At the ML-DFT-r2SCAN level, Ra3Al2CuGeO11 (space group P3m1) shows a ratio of bulk modulus to shear modulus of 2.25.
At the ML-DFT-r2SCAN level, monoclinic LaYMn3Mo (space group C2/m, no. 12) shows a ratio of bulk modulus to shear modulus of 2.02.
According to ML-DFT-r2SCAN, tetragonal CoNi8 (space group I4/mmm, no. 139) has a ratio of bulk modulus to shear modulus of 2.05.
At the ML-DFT-r2SCAN level, cubic Zn8SSe7 (space group F-43m, no. 216) shows a ratio of bulk modulus to shear modulus of 2.14.
According to ML-DFT-r2SCAN, triclinic SrYSb3P3Pd (space group P-1, no. 2) has a ratio of bulk modulus to shear modulus of 1.92.
According to ML-DFT-r2SCAN, tetragonal Ba2MnPt4Si3 (space group P-4m2, no. 115) has a ratio of bulk modulus to shear modulus of 3.09.
According to ML-r²SCAN+rVV10, orthorhombic RaLaAuSe2Te (space group Cmcm, no. 63) has a ratio of bulk modulus to shear modulus of 2.04.
According to ML-DFT-r2SCAN, rhombohedral MnCo3Sn4 (space group R3, no. 146) has a ratio of bulk modulus to shear modulus of 1.82.
At the ML-DFT-r2SCAN level, monoclinic SrCaTi4O9F2 (space group C2/m, no. 12) shows a ratio of bulk modulus to shear modulus of 2.08.
According to ML-DFT-r2SCAN, orthorhombic Ta2TiRuIr2Zr3 (space group Amm2, no. 38) has a ratio of bulk modulus to shear modulus of 2.83.
At the ML-DFT-r2SCAN level, tetragonal Sc5Rh4Zn (space group P4/mmm, no. 123) shows a ratio of bulk modulus to shear modulus of 2.14.
According to ML-DFT-r2SCAN, hexagonal Sr3MgSb2O9 (space group P63/mmc, no. 194) has a ratio of bulk modulus to shear modulus of 2.25.
According to ML-r²SCAN+rVV10, orthorhombic BaPd3Sn (space group Imma, no. 74) has a ratio of bulk modulus to shear modulus of 3.60.
At the ML-DFT-r2SCAN level, tetragonal NaSi12 (space group I4/mmm, no. 139) shows a ratio of bulk modulus to shear modulus of 1.60.
According to ML-DFT-r2SCAN, KMg2Te2 (space group I4/mmm) has a ratio of bulk modulus to shear modulus of 2.18.
At the ML-DFT-r2SCAN level, trigonal SiNi2GeBi3Pt3 (space group P3, no. 143) shows a ratio of bulk modulus to shear modulus of 3.18.
At the ML-DFT-r2SCAN level, orthorhombic GeNb3C4 (space group Cmmm, no. 65) shows a ratio of bulk modulus to shear modulus of 1.61.
According to ML-DFT-r2SCAN, tetragonal YMnFeSi2 (space group I-4m2, no. 119) has a ratio of bulk modulus to shear modulus of 1.41.
According to ML-r²SCAN+rVV10, monoclinic Zn3Ni2Ag13S6 (space group C2/m, no. 12) has a ratio of bulk modulus to shear modulus of 4.01.
According to ML-DFT-r2SCAN, Ba2Sr2Te3Se3O16 (space group P-1) has a ratio of bulk modulus to shear modulus of 1.86.
According to ML-DFT-r2SCAN, monoclinic Sr3CuGa3 (space group C2/m, no. 12) has a ratio of bulk modulus to shear modulus of 2.14.
According to ML-DFT-r2SCAN, monoclinic La2Ir2Ga3 (space group C2/m, no. 12) has a ratio of bulk modulus to shear modulus of 2.86.
At the ML-DFT-r2SCAN level, tetragonal Zr4Pt3 (space group I4/mmm, no. 139) shows a ratio of bulk modulus to shear modulus of 2.93.
According to ML-DFT-r2SCAN, Ba2Zr4Zn12Co (space group P4/mmm) has a ratio of bulk modulus to shear modulus of 2.11.
At the ML-DFT-r2SCAN level, triclinic Cu3(SeO3)Cl3 (space group P-1, no. 2) shows a ratio of bulk modulus to shear modulus of 2.16.
At the ML-DFT-r2SCAN level, NbSc3C2P2 (space group P3m1) shows a ratio of bulk modulus to shear modulus of 1.51.
According to ML-DFT-r2SCAN, Sr3PtGa2 (space group Pnma) has a ratio of bulk modulus to shear modulus of 2.38.
At the ML-DFT-r2SCAN level, orthorhombic K3Mn3Ga5B2N10 (space group Pmmm, no. 47) shows a ratio of bulk modulus to shear modulus of 1.96.
According to ML-DFT-r2SCAN, BaPd2B2 (space group Fddd) has a ratio of bulk modulus to shear modulus of 3.04.
At the ML-DFT-r2SCAN level, tetragonal Ni5Ge7 (space group I4mm, no. 107) shows a ratio of bulk modulus to shear modulus of 2.61.
According to ML-DFT-r2SCAN, Sc4Rh2Pt3 (space group C2/m) has a ratio of bulk modulus to shear modulus of 3.22.
At the ML-DFT-r2SCAN level, tetragonal Ba3Bi2O6 (space group I4/mmm, no. 139) shows a ratio of bulk modulus to shear modulus of 2.40.